These calculated values have been blurred a little, so none is exact

At the approximate HSE06 level, Si replacing a Hf atom paired with Ti in place of one Hf atom in polar orthorhombic HfO2 (remark: the host may rearrange around Si_Hf–Ti_Hf(+2)) shows a +2/+1 level relative to the VBM of 0.66 eV. At the approximate HSE06 level, substitutional Al on the Hf sublattice next to a Ta atom occupying a Hf site in HfZrO4 (Pc) (an ordered alloy) shows a +1/0 thermodynamic level (from VBM) of 1.04 eV. At the approximate HSE06 level, Na_i in charge state +1 in SiC (4H) shows a migration barrier (within the (0 0 1) plane) of 2.58 eV.